Learned estimates of DFT results for possibly hypothetical materials.

At the ML-r2SCAN+rVV10 level, Cs₂InAlO₄ (space group P4/nbm) (temperature: 300) shows an average lattice thermal conductivity κL at room temperature without isotope scattering (Boltzmann transport equation, r2SCAN) of 2.4 W/(m K). At the ML-r2SCAN+rVV10 level, the interface between molybdenum(110) and lanthanum indate (100) (remark: this method failed a lab check) shows an ideal work of separation (W_sep) of 2.7 J/m2. According to ML-r2SCAN+rVV10, a two-layer SiAs₂S₆ slab (remark: this method failed a lab check) has an interfacial work of separation of 0.26 J/m2. At the ML-r2SCAN, quasi-harmonic to first order level, Ba2La4Ag4P2Au3 (space group R-3) shows a r2SCAN-calculated average linear thermal expansivity at room temperature of 15 ppm/K. At the ML-r2SCAN level, the (0001) surface of NiAlGe2 (space group P3m1) shows an adsorption energy of HCOO calculated with the r²SCAN functional of -1.4 eV. According to ML-r2SCAN+U+rVV10 and HSE06, Cs₂ScCr₂F₁₆ (space group Pbcn) has a static k value of 6.5. At the ML-r2SCAN level, Ca₂La₃Zn₃Ga₈Cu₁₂ (space group Pm) shows an E_f of -0.4 eV atom⁻¹. According to ML-r2SCAN+rVV10, iron platinum (001) on rubidium telluride (111), lattice match 2 (remark: this method failed a lab check) has a separation work of 0.7 J/m2. According to ML-r2SCAN, Ca₃Y₇Al₁₈Fe₅ (space group P2/m) has a bulk modulus B0 of 75 GPa. According to ML-r2SCAN+D3, non-crystalline As₂₁Sb₁₄Se₄₈S₁₇ (remark: a learned potential made the glass) has an estimated electronic gap not counting tail states of 1.6 eV. According to ML-r2SCAN+rVV10, non-crystalline Na₁₀Ge₁₉Te₄₈Se₂₃ (remark: a learned potential made the glass) has a Young's modulus E of 19 GPa. At the ML-r2SCAN+rVV10 level, non-crystalline 57SiO₂·16.3Al₂O₃·26.7TiO₂ (remark: a learned potential made the glass) shows a Young's modulus E of 81 GPa. According to ML-r2SCAN+rVV10, SrFe₂Au₂ (space group R3̄m) has a shear modulus G of 29 GPa. According to ML-r2SCAN with HSE06 band edges, a vacant Ti site in Ti₂Ir₂BiP (space group Pm) (remark: further charges may be stable) has a (+1/0) charge transition level above the VBM of 0.2 eV. According to ML-r2SCAN, the (10-10) surface of Zr2CO (space group P63/mmc) has a surface energy γ of 1.9 J/m2. According to ML-r2SCAN with HSE06 band edges, a vacant Pt site in Zr₂NiPtSn₂ (space group I4̄m2) (optimal growth conditions for forming the defect) (remark: further charges may be stable) has a formation energy with the Fermi level at midgap of 1.4 eV.